Cu1 Ga1 Se2 [I-42d], Zn_{Cu} | ML-r2SCAN with HSE06 band edges (remark: further charges may be stable) | transition level above valence band (+1/0) 1.4 eV
Ag2 Hg1 S4 Ti1 [Pc], Tm_{Hg} | ML-r2SCAN with HSE06 band edges (remark: further charges may be stable; 4f levels left out) | transition level above valence band (+1/0) 1.7 eV